Formula; Space group; Method; Remark; Result
In0.1875Ga0.8125Sb/In0.75Al0.25P on GaAs(110); -; ML-HSE06 + spin-orbit coupling; this method failed a lab check; CBO (second layer − the first layer) 0.35 eV
HfMo2O6; P2_1/c, #14; ML-DFT (PBEsol); -; bulk modulus B_0 239 GPa
interface of InP with Si0.4375Ge0.46875Sn0.09375 (substrate: InP(001)); -; ML-HSE06 + spin-orbit coupling; this method failed a lab check; CBO (second layer − the first layer) -0.12 eV
Be5ZnSiGeP4; Cm; ML-r2SCAN meta-GGA; -; formation energy per atom -0.24 eV atom⁻¹